{"compound": "Y₆Zn₅Al", "space_group": "Cmmm, #65", "method": "ML-DFT (r2SCAN)", "modulus of rigidity (G) [GPa]": 40.0}
{"compound": "MoRu₆Al₅", "space_group": "Immm, #71", "method": "ML-DFT (r2SCAN)", "modulus of rigidity (G) [GPa]": 124}